Machine-learning estimates for real and hypothetical materials:

With ML-HSE, we obtain for the (100) facet of LiCa<sub>2</sub>C<sub>3</sub>H (P4/mbm) (from the bulk band edges) an ionization potential of 2.1 eV.